Compound; Method; Remark; Density (d) [g/cm³]
amorphous In53Sn25Fe22 oxide; ML-r2SCAN+rVV10; a learned potential made the glass; 6.53
glassy 76SiO₂-24TiO₂ (mol%); ML-r2SCAN+rVV10; a learned potential made the glass; 2.45